AgCu3O2 in No. 166, pair of Ag_Cu and Cu_Ag antisite defects, charge: 0; ML-r2SCAN; energy required to interchange two atoms on nearby lattice sites: 0.57 eV